Estimates for ideal, clean interfaces

When the cubic actinium dihydride (111)/tetragonal HfSiS(001) interface is calculated with ML-predicted r2SCAN+rVV10, the ideal work of separation (W_sep) is 1.14 J m⁻².